# Approximate values from a learned model

[ML-r2SCAN+rVV10] rhombohedral Bi4Te3(10-11)/cubic LaN(100) stack (remark: this method failed a lab check): interfacial work of separation = 0.76 J m⁻²
[ML-r2SCAN] CsTaB2O6 in Pmn21, (100) surface, from the bulk band edges: ionization potential (IP) = 7.19 eV
[ML-r2SCAN+rVV10] NaIBr4 in C2/c, at 300 K: lattice thermal conductivity κ_pure of isotopically pure material = 0.52 W m-1 K-1
[ML-r2SCAN] Y3RuGa3 in C2/m: plasma energy = 2.26 eV
[ML-r2SCAN+rVV10 with HSE06 band edges] Cmcm ScGe(010) on P4/nmm SrTiN2(001) (remark: this method failed a lab check): n-SBH = -0.02 eV
[ML-r2SCAN+rVV10 with HSE06 band edges] Pm-3m NiAl(110) on Fd-3m MgAl2O4(100) (remark: this method failed a lab check): n-SBH = 2.94 eV
[ML-r2SCAN+U] CsMgBr3 in Cmmm: predicted E_gap = 4.38 eV
[ML-HSE06] MnS2O5 in Pbcn, orthorhombic: electronic contribution to the dielectric constant = 2.82
[ML-r2SCAN] Hf15IrSi16 in Cm: predicted E_gap = 0.00 eV
[ML-r2SCAN with HSE06 band edges] Pt5Ga3/AlAs(001) (remark: this method failed a lab check): n-SBH = 0.94 eV
[ML-r2SCAN+rVV10] Zr3AsCu3 in P21/m, monoclinic: ΔE_f = -0.50 eV atom⁻¹
[ML-r2SCAN] crystalline WN/amorphous HfSiO4 interface (remark: a learned potential made the glass): work of separation W_sep without relaxation = 1.38 J m⁻²
[ML-r2SCAN+rVV10 with HSE06 band edges] Bi2O3(010)–Re(0001) interface: n-SBH = 1.08 eV
[ML-r2SCAN] Hf3Si2Ni4Pd2Pt in Cmc21, neutral Pd vacancy, Pd-rich: defect formation energy = 1.94 eV
[ML-r2SCAN] Fe in Al at 550 K: Gibbs free energy of grain boundary segregation = -0.35 eV
[ML-r2SCAN with HSE06's shift] amorphous Si54Sr25K21 oxide (remark: a learned potential made the glass; this method failed a lab check): predicted optical band gap E_g from the Tauc plot = 5.82 eV
[ML-r2SCAN] NiHAsO4·H2O in Pbca, orthorhombic: effective hole mass = 13.6 m0
[ML-r2SCAN+rVV10 with HSE06 band edges] CuAu(101) on HfO2(−111) (baddeleyite structure): n-SBH = 2.19 eV
[ML-HSE06] AuSn2Ga in R3m, rhombohedral: predicted E_gap = 0.00 eV
[ML-r2SCAN] InFe5Te5Rh2 in R3m, (11-20) surface: surface energy per unit area = 0.57 J m⁻²
[ML-r2SCAN] Ti2GaSn3 in Amm2, orthorhombic, (111) facet: surface energy per unit area = 1.04 J m⁻²
[ML-r2SCAN+rVV10 with HSE06 band edges] HfS3 in P21/m, Br on S's site (remark: further charges may be stable): ε(+/0) − E_v = 1.87 eV
[ML-r2SCAN] RbSb2O6 in Fd-3m, cubic: plasma energy = 0.78 eV
[ML-r2SCAN] La6CuBi2 in P-62m, hexagonal, neutral copper vacancy (V_Cu), Cu-rich growth conditions: defect formation energy = 0.56 eV